Estimates, from a fitted model

Zr0.8845In0.0466Mg2.061Al0.008 has an ML-estimated hardness of approximately 1.35 GPa.